A fitted model's guesses for real and hypothetical materials (not simulated directly).

With ML-HSE06+D3, we obtain for SnIr₂S₅ (C2/m) a volume of 19 Å³ per atom.
Calculations on Na₈HgSb₂O₁₀ (P1̄) with ML-r2SCAN yield a volume of 13 Å³ per atom.